Machine-learning estimates, not calculations

- ferroelectric orthorhombic HfO2, nearest-neighbour configuration of an extra Ni atom between lattice sites and one K atom in an interstitial position: ML-predicted HSE06 pair binding energy at total charge +5 -0.5 eV